Values estimated by a neural network for known or invented materials (not first-principles results).

Formula & Space group & Case & Theory & Remark & Result \\
\hline
NiAl(110) bonded to Sr-terminated SrZrO3(101) & - & - & ML-r2SCAN+rVV10 & this method failed a lab check & work of interfacial separation per unit area 1.32 J/m2 \\
orthorhombic Al1 In1 S4 Sc2 & I222, No. 23 & - & ML-HSE & - & predicted band-gap energy 0.69 eV \\
Sr2GaSnN3 & Pnma & (010) surface, from the bulk band edges & ML-r²SCAN & - & ionization potential (IP) 3.16 eV \\
cubic Ca1 O4 Rh2 & Fd-3m, No. 227 & - & ML-r²SCAN & - & hole effective mass m_h* 4.5 mₑ \\
YPtBr & C2/m & - & ML-HSE & - & predicted band-gap energy 0.53 eV \\
P4/mbm Mo3B2(100) on Cmcm CrB(010), fit 2 & - & - & ML-r2SCAN+rVV10 & this method failed a lab check & interface separation energy 6.03 J/m2 \\
Nb2CoCr & P4/mmm & - & ML-r²SCAN & - & formation energy per atom 0.03 eV atom⁻¹ \\
cubic LaPt2(111)/α-SeO2(100) stack & - & - & ML-r2SCAN+rVV10 & this method failed a lab check & interface separation energy 4.38 J/m2 \\